Estimated by a model fitted to DFT

crystal & method & remark & work of separation W_sep [J/m2] \\
\hline
Ni2In3(0001)/Tb2O2Te(103) interface & surrogate r2SCAN+rVV10 & this method failed a lab check: work of separation & 0.9 \\
Rh(001) on YAlO3(100) (orthorhombic perovskite structure) & surrogate r2SCAN+rVV10 & this method failed a lab check: a work of adhesion's change between two substrates & 1.64 \\
YF3(010)/CoSb3(110) interface & surrogate r2SCAN+rVV10 & - & 0.45 \\
YSF(10-10)/orthorhombic BaTiO3(010) interface & surrogate r2SCAN+rVV10 & - & 1.17 \\